Estimates, from a fitted model

For each compound: ML-estimated thermal conductivity [W/(m K)]; ML-estimated bulk modulus [gigapascals]
chalcopyrite CdSnSb2 3.48, 47.8
Na2MoS4 1.46, 21.5
Li2ZrSO6 3.14, 91
chromium dinitride 56, 332
Er3Ni3Sb4 3.23, 97
Li0.89Ag0.11TlSe2 0.59, 30.4
Rb3InP2 1.09, 20.1
La0.4TmNi0.6Sb 6.2, 75